Ba2MgPt3 (No. 8) / ML-r2SCAN / longitudinal acoustic velocity 3.12 km s⁻¹
La3BeScS7 (P63) / ML-r²SCAN+D4 / predicted band gap with SOC 1.85 eV
SrCa2Nb6Zn5Sn3 (No. 225) / ML-r2SCAN / stiffness coefficient c11 143 GPa
Na2SnSe2S (No. 143) / ML-HSE06 / n 2.12
MgMn3Zn7Bi6O23 (No. 65) / ML-HSE06 / sub-bandgap reflectance 0.157
LaY2Mg2Ti4 (I4/mmm) / ML-r2SCAN / imaginary part of the relative permittivity at 633 nm 20.9
Al15ZnAs9Se9S (Pmm2) / ML-r²SCAN+rVV10 / stiffness coefficient c66 21.2 GPa
Ca6ZnMg (No. 139) / ML-r2SCAN / interband ε_2 at 5 eV 2.70
Ti5Mo2Cu (Pmm2) / ML-r2SCAN / magnetisation μ_0M 0.038 T
Sc2LiAg (P4/mmm) / ML-r2SCAN / reflectance (λ = 550 nm) 47.1 %
SrIn4Ga (No. 63) / ML-r2SCAN / figure of merit ρ_0λ 16.5 ×10⁻¹⁶ Ω m²
Mg2TeS (No. 115) / ML-r2SCAN / electron effective mass including polaronic renormalisation 0.291 m_e
Pr3NS3 (No. 62), (122) surface plane / ML-r2SCAN (remark: 4f levels left out) / predicted forbidden gap width at the crystal surface 1.35 eV
Pd2Pt3Y3 (No. 12) / ML-r2SCAN / ΔE_f with SOC -1.10 eV per atom
Cs6YS4 (No. 186) / ML-r²SCAN+rVV10 / stiffness coefficient c33 26 GPa
Y2Cu4Ga3Sn (No. 115) / ML-r2SCAN / reflectance (λ = 650 nm) 58.1 %